# Approximate values from a learned model for materials that may not exist (not first-principles results)

Calculations on a F4̄3m ZnS(110)/Fm3̄m KCl(100) heterostructure with ML-r2SCAN+rVV10 with HSE06 band edges yield a valence band offset of the film with respect to the substrate of 1.72 eV. With ML-r2SCAN+rVV10 with HSE06 band edges, we obtain for P-3m1 CaMg2As2(0001) on R-3m B6As(10-11) a valence band offset of the film with respect to the substrate of 0.99 eV. Calculations on a Pnma SrY₂O₄(001)/I4/mmm Ca₄P₂O(001) heterostructure with ML-r2SCAN+rVV10 with HSE06 band edges yield a valence band offset of the film with respect to the substrate of -2.94 eV. With ML-r2SCAN+rVV10 with HSE06 band edges, we obtain for a Fm3̄m NaBr(110)/P4mm BaTiO₃(100) heterostructure a valence band offset of the film with respect to the substrate of 0.81 eV. Calculations on Fm-3m K2O(111) on Cmce LaOS(110) with ML-r2SCAN+rVV10 with HSE06 band edges yield a valence band offset of the film with respect to the substrate of -0.42 eV. Calculations on a P6₃mc PbI₂(0001) [4H polytype]/I4₁/amd TbAsO₄(100) heterostructure with ML-r2SCAN+rVV10 with HSE06 band edges (remark: 4f levels left out) yield a valence band offset of the film with respect to the substrate of 2.42 eV. With ML-r2SCAN+rVV10 with HSE06 band edges, we obtain for a Fm3̄m BaF₂(111)/Ima2 Sr₂In₂O₅(100) heterostructure a valence band offset of the film with respect to the substrate of -4.22 eV. Calculations on a P3̄m1 CaMg₂As₂(0001)/Fm3̄m Mg₂Ge(111) heterostructure with ML-r2SCAN+rVV10 with HSE06 band edges yield a valence band offset of the film with respect to the substrate of -0.63 eV. Calculations on C2/m AlNbO4(20-1) on Pnna GeAsSe(001), fit 2 with ML-r2SCAN+rVV10 with HSE06 band edges yield a valence band offset of the film with respect to the substrate of -0.69 eV. Calculations on a P6̄2m SrAs(101̄0)/P2₁/c Ba₂TiO₄(001) heterostructure, fit 2 with ML-r2SCAN+rVV10 with HSE06 band edges yield a valence band offset of the film with respect to the substrate of 3.33 eV. Calculations on a P3̄m1 Ge₂Sb₂Te₅(0001)/P6₃/mmc ScSF(0001) heterostructure with ML-r2SCAN+rVV10 with HSE06 band edges yield a valence band offset of the film with respect to the substrate of 2.20 eV. Calculations on Fm-3m ThO2(111) on I-42d CuGaS2(101) with ML-r2SCAN+rVV10 with HSE06 band edges yield a valence band offset of the film with respect to the substrate of -2.13 eV. With ML-r2SCAN+rVV10 with HSE06 band edges, we obtain for a P6₃/mmc GaSe(0001)/Amm2 BaTiO₃(100) heterostructure a valence band offset of the film with respect to the substrate of 1.80 eV. With ML-r2SCAN+rVV10 with HSE06 band edges, we obtain for a Pnnm InS(101)/F4̄3m InP(110) heterostructure a valence band offset of the film with respect to the substrate of -0.28 eV. Calculations on Cc Cu2SiS3(010) on Pnma MgB4(101) with ML-r2SCAN+rVV10 with HSE06 band edges yield a valence band offset of the film with respect to the substrate of -1.24 eV. With ML-r2SCAN+rVV10 with HSE06 band edges, we obtain for P-3m1 SnSe2(0001) on Pm-3m BaZrO3(110), fit 2 a valence band offset of the film with respect to the substrate of 0.57 eV. With ML-r2SCAN+rVV10 with HSE06 band edges, we obtain for a P4/nmm NaMgAs(101)/P4₂/mnm SnO₂(100) heterostructure a valence band offset of the film with respect to the substrate of 3.20 eV. Calculations on a F4̄3m InP(110)/Pm3̄m CsPbCl₃(110) heterostructure, fit 2 with ML-r2SCAN+rVV10 with HSE06 band edges yield a valence band offset of the film with respect to the substrate of 0.21 eV. Calculations on Fm-3m KI(100) on Cmm2 V2MoO8(010) with ML-r2SCAN+rVV10 with HSE06 band edges yield a valence band offset of the film with respect to the substrate of 1.16 eV. With ML-r2SCAN+rVV10 with HSE06 band edges, we obtain for P31c Si3N4(10-10) on P63/mmc SrAgP(0001) a valence band offset of the film with respect to the substrate of -2.76 eV. Calculations on R-3 Y6WO12(10-11) on Fm-3m BaO(100) with ML-r2SCAN+rVV10 with HSE06 band edges yield a valence band offset of the film with respect to the substrate of -1.29 eV. Calculations on a Fd3̄m Si(100)/Pmc2₁ AlInN₂(010) [wurtzite (10-10)] heterostructure with ML-r2SCAN+rVV10 with HSE06 band edges yield a valence band offset of the film with respect to the substrate of 1.68 eV. Calculations on I-42d MgGeAs2(100) on P-1 HfZrO4(101) [baddeleyite (-101)] with ML-r2SCAN+rVV10 with HSE06 band edges yield a valence band offset of the film with respect to the substrate of 3.51 eV. Calculations on a F4̄3m AlAs(110)/Pm3̄m BaSnO₃(100) heterostructure with ML-r2SCAN+rVV10 with HSE06 band edges yield a valence band offset of the film with respect to the substrate of 2.43 eV.